Estimates, from a fitted model

Datasheet — VNiIn
ML-estimated phononic thermal conductivity ........ 9.8 W/m·K